Output of a DFT surrogate for possibly hypothetical materials (not calculations).

ML-DFT (r2SCAN) gives monoclinic copper cadmium germanium sulfide (C2/c, No. 15) (remark: without LO-TO splitting) a highest Γ-point phonon frequency of 387 1/cm.

ML-r²SCAN+rVV10 gives K3Sc3US8 (R-3m) (remark: without LO-TO splitting) a highest Γ-point phonon frequency of 334 1/cm.